ScGa4Sn (P2_1, No. 4)
functional: ML-DFT (r2SCAN)
plasma frequency: 4.97 eV

LaFe3Ga2(100) (P-43n, No. 218)
functional: ML-RPBE
adsorption energy of H by RPBE: -0.58 eV

S2TiO6 (F-43m)
functional: ML-r2SCAN+U
remark: without LO-TO splitting
highest zone-center phonon: 1167 cm⁻¹

amorphous Ni58La42 oxide
functional: ML-r2SCAN with HSE06's shift
remark: a learned potential made the glass; this method failed a lab check
estimated Tauc gap: 4.03 eV